According to ML-r2SCAN + SOC, YBiGe2O7 (Imma) has a spin-splitting parameter α of the valence band of 0.0000 eV Å.